Estimates, from a fitted model

For each compound: ML-estimated lattice thermal conductivity κ_L [W/(m K)]; ML-estimated enthalpy of formation [eV/atom]
CaTi(NiSb)2: 3.16, -0.76
Ce0.91Fe3.76Co0.24Sb11.97: 1.49, -0.23
W2Bi: 6.2, 0.32
Eu0.96Ta0.15Sb11.94Fe3.85: 1.50, -0.22
HoZn2P2 [P-3m1]: 5.7, -0.89
La2MgAg2: 1.76, -0.27
Gd0.091Ce0.819Fe4Sb11.97: 1.43, -0.23
Ba0.8648Eu0.0552Fe4Sb12.04: 1.83, -0.21
Ge0.99Sn0.001Ti0.019Te: 1.69, -0.21
TeH4Se2O3: 1.57, -0.64
Al6Zn3Ga3As11: 18.1, -0.50
Sb2NI: 1.49, 0.01
EuCd2Bi2: 1.30, -0.45
NaMg4Re3As10: 2.23, -0.35
Ta0.2Zn2P2.8S9: 1.78, -0.53
Cd3GaSb3: 1.29, -0.11